Estimated by a model fitted to DFT

## zircon-type ZrSiO4, nearest-neighbour configuration of the Ti_Zr substitutional defect and interstitial Cr
estimated HSE06 results
remark: shallow levels aren't counted
energy of the +1/0 transition above the valence band top: 3.51 eV

## diamond cubic Si, vanadium interstitial neighboring a substitutional Ge dopant
ML-estimated HSE06 results
remark: shallow levels aren't counted
(0/1+) charge transition level above the VBM: 1.01 eV

## crystalline InGaZnO4, with Ga and Zn ordered in rows, Zn in place of one Ga atom beside a Na_Zn substitution
ML-estimated HSE06 results
remark: shallow levels aren't counted
thermodynamic charge transition level (-1/-2) from the valence band: 1.16 eV

## wurtzite ZnO (P63mc), Al_Zn-Ge_Zn complex
ML-predicted HSE06 results
fixed-charge binding energy (q = +1): -0.02 eV

## θ-Al2O3 (C2/m), 1NN complex of an extra K atom between lattice sites with Ni on the Al sublattice
ML-HSE06 results
complex binding energy, Ni_Al(-1) + K_i(+1) → Ni_Al–K_i(0): 0.87 eV

## diamond, interstitial C next to interstitial Cu
surrogate HSE06 results
E_B (neutral): 3.78 eV

## α-quartz SiO2 (P3221), C on Si's site next to P on O's site
ML-estimated HSE06 results
association energy for C_Si(0) + P_O(0) → C_Si–P_O(0): 2.15 eV

## alpha-GaN, extra N atom between lattice sites and C on the N sublattice on neighbouring sites
ML-predicted HSE06 results
binding energy (positive if they attract) (between neutral defects): 2.59 eV

## monoclinic HfO2 (P21/c), 1NN complex of substitutional Si on the Hf site with the Fe_i defect
estimated HSE06 results
binding energy (positive if they attract) (Si_Hf(0) + Fe_i(0) → Si_Hf–Fe_i(0)): 1.25 eV

## zinc-blende BN, nearest-neighbour configuration of La at a site normally held by B and Zr at a site normally held by B
ML-predicted HSE06 results
complex binding energy, La_B(0) + Zr_B(-1) → La_B–Zr_B(-1): 1.01 eV

## β-Ga2O3 (C2/m), single C atom replacing O paired with the Ge-on-Ga substitution at nearest-neighbour distance
estimated HSE06 results
binding energy of the complex formed via C_O(0) + Ge_Ga(+1) → C_O–Ge_Ga(+1): 0.35 eV

## wurtzite AlN, one N atom in place of a host Al atom and the H interstitial on neighbouring sites
estimated HSE06 results
remark: shallow levels aren't counted
transition level above valence band (-2/-3): 4.5 eV